Estimated by a model fitted to DFT

Compound  Theory  Remark  Work of separation [J/m²]
hexagonal Ti3Se4(10-10) covered by tetragonal dinickel boride (110)  ML-predicted r2SCAN+rVV10  -  2.2
tetragonal ditantalum boride (101) covered by tetragonal Y2BiO2(103)  ML-predicted r2SCAN+rVV10  -  2.4
P63/mmc Tm(0001) on R-3m KLaO2(0001)  ML-predicted r2SCAN+rVV10  this method failed a lab check: work of separation  0.4
hexagonal Ti2GaN(0001) covered by tetragonal indium(110)  ML-predicted r2SCAN+rVV10  -  3
Fd-3m HfW2(110) on Pnnm In4Te3(010)  ML-predicted r2SCAN+rVV10  this method failed a lab check: work of separation  2.1
cubic ScNi2(111) covered by tetragonal tantalum dioxide (101)  ML-predicted r2SCAN+rVV10  -  3.1
hexagonal praseodymium(0001) covered by orthorhombic chrome carbide (001)  ML-predicted r2SCAN+rVV10  -  3.3
silica(110) [I-42d] covered by cubic Sc3InN(100)  ML-predicted r2SCAN+rVV10  this method failed a lab check: work of separation  2.4
hexagonal V2GaC(0001) covered by cubic lanthanum(100)  ML-predicted r2SCAN+rVV10  -  3
cubic platinum(111) covered by cubic niobium(111)  ML-predicted r2SCAN+rVV10  -  5
cubic sodium chloride (100) covered by orthorhombic bismuth metasilicate (110)  ML-predicted r2SCAN+rVV10  -  0.2
P63/mmc Ru(0001) on Pm-3m VIr3(111)  ML-predicted r2SCAN+rVV10  -  6.3
I4/mcm W2B(101) on Cmcm ScSi(010)  ML-predicted r2SCAN+rVV10  -  3.8
tetragonal lanthanum fluorosulfide (001) covered by tetragonal indium(101)  ML-predicted r2SCAN+rVV10  this method failed a lab check: work of separation  0.5
molybdenum(110) on barium fluoride (110) (fluorite structure)  ML-predicted r2SCAN+rVV10  this method failed a lab check: a work of adhesion's change between two substrates  0.5
R-3m MoB2(10-11) on I41/amd ZrSiO4(110)  ML-predicted r2SCAN+rVV10  this method failed a lab check: work of separation  1.7